Estimated by a model fitted to DFT

wurtzite AlN [P63mc], Be_Al-Sn_Al complex | estimated HSE06 | pair binding energy (Be_Al(-1) + Sn_Al(+1) → Be_Al–Sn_Al(0)) 0.7 eV
silicon, vacancy on the silicon site next to interstitial iron | ML-predicted HSE06 | binding energy for E_F pinned at mid-gap 1.96 eV
wurtzite gallium mononitride, arsenic on the gallium site paired with an interstitial vanadium atom | ML-predicted HSE06 | binding energy (positive if they attract) (Fermi level at mid-gap) -0.86 eV
monoclinic HfO2 [P21/c], S at a site normally held by O immediately neighbouring one Cd atom in place of a host Hf atom | ML-predicted HSE06 | binding energy (positive if they attract) (Cd_Hf(-2) + S_O(0) → Cd_Hf–S_O(-2)) 0.81 eV
α-Al2O3 [R-3c], Hf on the Al site beside Be in place of one Al atom | ML-HSE06 | pair binding energy at total charge +1 0.4 eV